Surrogate-model predictions

Q: What does ML-estimated r2SCAN+rVV10 give for P6/mmm YGa2(0001) on Cmc21 Si2N2O(100) (remark: this method failed a lab check: work of separation)?
A: The interface separation energy is 3.88 J/m2.

Task: estimate the ML-estimated r2SCAN+rVV10 result for hexagonal WC (10-11) grown on tetragonal K2HgO2 (110) (remark: this method failed a lab check: work of separation).
Answer: interface separation energy 2.99 J/m2

Task: estimate the ML-estimated r2SCAN+rVV10 result for Ni(001) on Ca-ended CaTiO3(010) (orthorhombic perovskite structure) (remark: this method failed a lab check: a work of adhesion's change between two substrates).
Answer: work of interfacial separation per unit area 1.39 J/m2

Q: What does ML-estimated r2SCAN+rVV10 give for orthorhombic Cu2SnTe3 (010) grown on cubic GeTe (100) (remark: this method failed a lab check: work of separation)?
A: The interface separation energy is 0.45 J/m2.

Task: estimate the ML-estimated r2SCAN+rVV10 result for cubic MgSe (100) grown on orthorhombic Na3AgO2 (001).
Answer: interface separation energy 0.47 J/m2

Q: What does ML-estimated r2SCAN+rVV10 give for orthorhombic Cu3Ge (001) grown on cubic YSb (100)?
A: The interface separation energy is 1.43 J/m2.

Task: estimate the ML-estimated r2SCAN+rVV10 result for hexagonal TaB2 (10-11) grown on trigonal MgI2 (01-11) (remark: this method failed a lab check: work of separation).
Answer: interface separation energy 0.48 J/m2

Task: estimate the ML-estimated r2SCAN+rVV10 result for a Zn (0001) coating on OsO2 (101) (remark: this method has passed no lab check, and failed one on pairs that react).
Answer: work of interfacial separation per unit area 1.4 J/m2

Q: What does ML-estimated r2SCAN+rVV10 give for trigonal Co2AlSi2 (01-11) grown on orthorhombic CoGe2 (111)?
A: The interface separation energy is 2.98 J/m2.

Task: estimate the ML-estimated r2SCAN+rVV10 result for monoclinic ZrS3 (001) grown on orthorhombic RuSb2 (010).
Answer: interface separation energy 0.29 J/m2

Task: estimate the ML-estimated r2SCAN+rVV10 result for rhombohedral RbDyS2 (0001) grown on cubic NaBr (100).
Answer: interface separation energy 0.17 J/m2

Q: What does ML-estimated r2SCAN+rVV10 give for orthorhombic Bi2TeO5 (100) grown on defect chalcopyrite ZnIn2Se4 (100)?
A: The interface separation energy is 0.23 J/m2.

Task: estimate the ML-estimated r2SCAN+rVV10 result for hexagonal Sr (0001) grown on cubic RuAl (110).
Answer: interface separation energy 2.21 J/m2

Task: estimate the ML-estimated r2SCAN+rVV10 result for orthorhombic SiS2 (100) grown on rhombohedral MgPdF6 (01-12).
Answer: interface separation energy 0.22 J/m2

Task: estimate the ML-estimated r2SCAN+rVV10 result for rutile-type IrO2 (101) grown on cubic CdS (110) (remark: this method failed a lab check: work of separation).
Answer: interface separation energy 0.92 J/m2

Task: estimate the ML-estimated r2SCAN+rVV10 result for Cmcm CaTi2O4(010) on Pmc21 ScAlN2(100) [wurtzite (11-20)] (remark: this method failed a lab check: work of separation).
Answer: interface separation energy 2.52 J/m2

Task: estimate the ML-estimated r2SCAN+rVV10 result for P63/mmc Nb2GaC(10-10) on Pnma BaCl2(100) (remark: this method failed a lab check: work of separation).
Answer: interface separation energy 0.58 J/m2

Q: What does ML-estimated r2SCAN+rVV10 give for body-centered cubic Li (111) grown on hexagonal Sm (0001)?
A: The interface separation energy is 1.33 J/m2.

Q: What does ML-estimated r2SCAN+rVV10 give for cubic ZnGa2O4 (100) grown on cubic CsCl (100)?
A: The interface separation energy is 0.99 J/m2.

Q: What does ML-estimated r2SCAN+rVV10 give for orthorhombic V2B3 (010) grown on NaCl-type NaI (100) (remark: this method failed a lab check: work of separation)?
A: The interface separation energy is 0.64 J/m2.

Q: What does ML-estimated r2SCAN+rVV10 give for orthorhombic Sr2Ge (010) grown on hexagonal BaAgSb (0001)?
A: The interface separation energy is 0.77 J/m2.

Task: estimate the ML-estimated r2SCAN+rVV10 result for I41/amd Sn(110) on Fm-3m Ag(110).
Answer: interface separation energy 1.86 J/m2

Task: estimate the ML-estimated r2SCAN+rVV10 result for a Fe (110) coating on Mo2B (101) (remark: this method has passed no lab check, and failed one on pairs that react).
Answer: work of interfacial separation per unit area 4.69 J/m2

Q: What does ML-estimated r2SCAN+rVV10 give for Pm-3n V3Si(110) on Pm-3m HoHg(100)?
A: The interface separation energy is 3.37 J/m2.

Task: estimate the ML-estimated r2SCAN+rVV10 result for tetragonal Nb5Si3 (101) grown on rhombohedral B13C2 (01-12).
Answer: interface separation energy 4.77 J/m2

Task: estimate the ML-estimated r2SCAN+rVV10 result for cubic Fe (110) grown on tetragonal NbAs (101).
Answer: interface separation energy 3.72 J/m2

Task: estimate the ML-estimated r2SCAN+rVV10 result for orthorhombic BaI2 (001) grown on cubic BaS (100).
Answer: interface separation energy 0.38 J/m2

Task: estimate the ML-estimated r2SCAN+rVV10 result for a Ni (111) coating on Sr-terminated SrVO3 (001) (remark: this method has passed no lab check, and failed one on pairs that react).
Answer: work of interfacial separation per unit area 1.31 J/m2

Q: What does ML-estimated r2SCAN+rVV10 give for rhombohedral Bi2Te2S (0001) grown on t-HfO2 (101)?
A: The interface separation energy is 0.32 J/m2.

Q: What does ML-estimated r2SCAN+rVV10 give for trigonal Ag2F (01-11) grown on cubic ZrRu (100)?
A: The interface separation energy is 3.67 J/m2.

Task: estimate the ML-estimated r2SCAN+rVV10 result for cubic Cu3Au (100) grown on hexagonal TiSe (10-10).
Answer: interface separation energy 1.72 J/m2

Q: What does ML-estimated r2SCAN+rVV10 give for R-3m LiRhO2(10-14) on P3121 Te(10-10)?
A: The interface separation energy is 0.99 J/m2.